Estimates for ideal, clean interfaces

- tetragonal CaHCl(001)/orthorhombic Y$_{3}$TaO$_{7}$(010) stack: ML-r2SCAN+rVV10 ideal work of separation (W$_{sep}$) 0.6 J m-2
- tetragonal BaWO$_{4}$(001)/orthorhombic PbBi$_{2}$S$_{4}$(001) stack: ML-r2SCAN+rVV10 ideal work of separation (W$_{sep}$) 0.4 J m-2